Estimates for ideal, clean interfaces

* Sc$_{2}$Te$_{3}$(001) (Fddd)/ThO$_{2}$(110) (Fm-3m) interface: surrogate r2SCAN+rVV10 work of separation 1 J/m^2
* LaSF(001) (P4/nmm)/Ba$_{3}$In$_{2}$O$_{6}$(001) (I4/mmm) interface: surrogate r2SCAN+rVV10 work of separation 1.1 J/m^2
* RuO$_{2}$(101) (P4$_{2}$/mnm)/InGaAs$_{2}$(100) (P-4m2) [zincblende (110)] interface: surrogate r2SCAN+rVV10 (remark: this method failed a lab check: work of separation) work of separation 1.1 J/m^2
* Cr(111) (Im-3m)/BeTe(111)B (F-43m) interface: surrogate r2SCAN+rVV10 (remark: this method failed a lab check: work of separation) work of separation 2 J/m^2
* Pm-3m HfRu(110) on I-42d ZnCN2(110): surrogate r2SCAN+rVV10 (remark: this method failed a lab check: work of separation) work of separation 1.6 J/m^2
* P63/mmc Pt2Si3(0001) on I4/mmm In(101): surrogate r2SCAN+rVV10 work of separation 1.9 J/m^2
* Fe(110) deposited on wurtzite-structured AlN(11−20): surrogate r2SCAN+rVV10 (remark: this method failed its lab check) work of separation 2.6 J/m^2
* NiSb$_{2}$(010) (Pnnm)/TeO$_{3}$(01-12) (R-3c) interface: surrogate r2SCAN+rVV10 (remark: this method failed a lab check: work of separation) work of separation 1.9 J/m^2
* Ti(10-11) (P6$_{3}$/mmc)/Pt$_{3}$Te$_{4}$(0001) (R-3m) interface: surrogate r2SCAN+rVV10 work of separation 2.4 J/m^2
* Si(100) (Fd-3m)/Ba$_{3}$As$_{2}$O$_{8}$(01-12) (R-3m) interface: surrogate r2SCAN+rVV10 work of separation 1.1 J/m^2
* Pm-3n Nb3Ge(111) on P-3m1 SrZn2P2(0001): surrogate r2SCAN+rVV10 (remark: this method failed a lab check: work of separation) work of separation 2.8 J/m^2
* Fm-3m InTe(100) on Pm-3m PaIr3(110): surrogate r2SCAN+rVV10 work of separation 2.6 J/m^2
* Pd$_{4}$Se(110) (P-42$_{1}$c)/ZrSi$_{2}$(001) (Cmcm) interface: surrogate r2SCAN+rVV10 work of separation 4.1 J/m^2
* RbCaF$_{3}$(100) (Pm-3m)/CaPtO$_{3}$(001) (Cmcm) interface: surrogate r2SCAN+rVV10 work of separation 1.2 J/m^2
* MoO$_{2}$(001) (P4$_{2}$/mnm)/Ca$_{2}$V$_{2}$O$_{7}$(100) (P-1) interface: surrogate r2SCAN+rVV10 (remark: this method failed a lab check: work of separation) work of separation 1.6 J/m^2
* SrZnF$_{4}$(001) (I4$_{1}$/a)/Ba$_{2}$HfS$_{4}$(001) (I4/mmm) interface: surrogate r2SCAN+rVV10 work of separation 0.6 J/m^2
* Ga(010) deposited on fluorite-structured CaF$_{2}$(110): surrogate r2SCAN+rVV10 (remark: this method failed a lab check: a work of adhesion's change between two substrates) work of separation 0.4 J/m^2
* Sc$_{3}$InN(111) (Pm-3m)/Ta(100) (Im-3m) interface: surrogate r2SCAN+rVV10 work of separation 3.1 J/m^2
* LaH$_{2}$(110) (Fm-3m)/Pt$_{3}$Si(10-1) (C2/m) interface: surrogate r2SCAN+rVV10 work of separation 2.5 J/m^2
* In(110) (I4/mmm)/Mo$_{5}$Si$_{3}$(100) (I4/mcm) interface: surrogate r2SCAN+rVV10 work of separation 2.8 J/m^2
* P63/mmc Tc(0001) on I41/amd TiO2(101): surrogate r2SCAN+rVV10 (remark: this method failed a lab check: work of separation) work of separation 1.5 J/m^2
* FeAl$_{6}$(100) (Cmcm)/GaSb(110) (F-43m) interface: surrogate r2SCAN+rVV10 (remark: this method failed a lab check: work of separation) work of separation 1.4 J/m^2
* RbF(100) (Fm-3m)/Si$_{3}$Ge(210) (P-4m2) [diamond structure (310)] interface: surrogate r2SCAN+rVV10 work of separation 0.6 J/m^2
* Pm-3m TmIn3(100) on P-3m1 PtSe2(0001): surrogate r2SCAN+rVV10 work of separation 1.3 J/m^2
* Ta$_{2}$Si(101) (I4/mcm)/Tm(0001) (P6$_{3}$/mmc) interface: surrogate r2SCAN+rVV10 work of separation 3.4 J/m^2
* Cu(111) deposited on rock salt-structured NbC(110): surrogate r2SCAN+rVV10 (remark: this method has passed no lab check, and failed one on pairs that react) work of separation 3.4 J/m^2
* NbAu$_{2}$(10-11) (P6/mmm)/CaCl$_{2}$(100) (Pnnm) interface: surrogate r2SCAN+rVV10 (remark: this method failed a lab check: work of separation) work of separation 0.8 J/m^2
* Nb$_{3}$S$_{4}$(10-10) (P6$_{3}$/m)/NdCd(110) (Pm-3m) interface: surrogate r2SCAN+rVV10 work of separation 1.9 J/m^2
* Ti$_{2}$O$_{3}$(0001) (R-3c)/NbAs$_{2}$(10-1) (C2/m) interface: surrogate r2SCAN+rVV10 work of separation 1.9 J/m^2
* SrSn(010) (Cmcm)/YSi(111) (Cmcm) interface: surrogate r2SCAN+rVV10 work of separation 1.1 J/m^2
* Ca(001) deposited on rock salt-structured NaCl(110): surrogate r2SCAN+rVV10 (remark: this method failed a lab check: a work of adhesion's change between two substrates) work of separation 0.5 J/m^2
* Cmcm HfTe5(010) on Cmcm ZrGe2(010): surrogate r2SCAN+rVV10 work of separation 1 J/m^2